Note: every value here is a machine-learned estimate of the named method's result; none was calculated or measured. Some random noise has been added.

Evaluating the neutral-pair binding energy for germanium with the Cu_i defect sitting right next to an extra Mo atom between lattice sites with estimated HSE06 gives about 0.5 eV.
Density functional theory with estimated HSE06 puts the neutral-interstitial binding energy for the complex formed when the Ni interstitial joins a vacancy with four In on neighbouring lattice sites in Ge (Fd-3m) at about 1.4 eV.
Within the estimated HSE06 approximation, the defect-pair binding energy (all species neutral, positive for attraction) for a complex of the Ca_Si substitutional defect and Be on the Si sublattice at nearest-neighbour separation in SiGe takes the value 1.08 eV.
The predicted defect binding energy (pair and separate parts all uncharged, positive means bound) for one Br atom in place of a host Ge atom and one Co atom in place of a host Ge atom in adjacent positions in the germanium lattice, using estimated HSE06, is 1.60 eV.
Modelling the nearest-neighbour configuration of a single Re atom replacing Si and the P-on-Si substitution in SiGe (F-43m) with estimated HSE06, one finds that the neutral-state binding energy is 1.24 eV.
The pair binding energy obtained with estimated HSE06 for the first-neighbour pair formed by substitutional Nb on the Si site and Cu substituting for Ge in SiGe (F-43m) (remark: all defects neutral) is about 1.45 eV.
The estimated HSE06 trap binding energy (last interstitial only, all species neutral, positive if trapped) for the complex formed when one Zr atom in an interstitial position joins a cluster of three Al substituted next to a vacancy in Ge is 1.8 eV.
In this work, the pair dissociation energy (energy needed to split the neutral pair into isolated neutral defects) for Ru occupying one Si site as a nearest neighbour of one Sn atom in place of a host Si atom in silicon at the estimated HSE06 level is 0.09 eV.
The estimated HSE06 result for the pairing energy (isolated neutral defects minus neutral pair, positive if bound) of Al at an interstitial site adjacent to Ta at an interstitial site in SiGe, ordered as zinc blende (the real alloy is random) is 1.2 eV.
Estimated HSE06 neutral-pair binding energy (positive when the pair is more stable than its separate neutral parts) for a single Hf atom replacing Si as a nearest neighbour of substitutional C on the Si site in Si (Fd-3m): about 1.6 eV.
